None of the values below was calculated or measured; each is a machine-learned estimate of what the named method would yield. Some random noise has been added.

Checked the ML-r2SCAN bulk-to-interface segregation energy for an extra Ni atom between lattice sites at the Ir/Si(001) interface (remark: an idealized interface) and got -1.76 eV.
Our ML-r2SCAN estimate of the dopant segregation energy (positive if the dopant prefers the semiconductor interior to every interface site) for one F atom in an interstitial position at the Si(001) face beneath a layer of amorphous Si0.7Ge0.3O2 (remark: an idealized interface; a learned potential made the glass) is -3.14 eV.
ML-HSE06 pair binding strength (energy by which the neutral pair lies below its separate neutral constituents) for the Zn vacancy with one Y atom in place of a host Zn atom as its nearest neighbour in zinc-blende ZnTe: 2.2 eV.
The ML-r2SCAN prediction for the interface segregation energy (lowest-energy interface site minus semiconductor bulk site) of one Mo atom in an interstitial position where ScRu (relaxed from COD 1523180) meets Si(111) (remark: an idealized interface) is -2.77 eV.
For a system consisting of a single Nb interstitial directly beside Sb substituting for As in AlAs (F-43m), the ML-HSE06 pair binding energy (energy of the isolated neutral defects minus that of the neutral pair) is 0.67 eV.
Next is substitutional Ge on the Si site placed at the IrO2-on-Si(001) interface (remark: an idealized interface), where ML-r2SCAN puts the segregation energy (final minus initial energy as the dopant leaves the semiconductor interior for the best interface site) at about -0.29 eV.
The defect-defect binding energy that ML-HSE06 assigns to a single Na interstitial and an interstitial Mn atom in adjacent positions in the Sc2O3 lattice (remark: all defects neutral) is about 0.1 eV.
For substitutional Te on the Si site at the Si(001) face beneath a layer of YSe (remark: an idealized interface), we find the ML-r2SCAN interface segregation energy (lowest-energy interface site minus semiconductor bulk site) to be about -1.5 eV.
Entry for an interface between Ni3Ge and Ge(111) containing Zn at an interstitial site (remark: an idealized interface): ML-r2SCAN best-site segregation energy = -2.2 eV.
When the Zr(0001)/TiSi(110) (FeB structure) boundary decorated with Cl at a dose of 5.4e14 cm^-2 (remark: not checked against measurements) is treated with ML-r2SCAN, the work of separation is 1.1 J/m2.
Entry for substitutional Zr on the Ga site directly beside Si at a site normally held by O in Ga2O3 (C2/m): ML-HSE06 neutral-state binding energy = -0.3 eV.
Next is the Sb(0001)-on-MnP-type NiGe(011) interface carrying 11.2 atoms of Si per square nanometre (remark: not checked against measurements), where ML-r2SCAN puts the relaxed work of separation at 0.41 J/m².
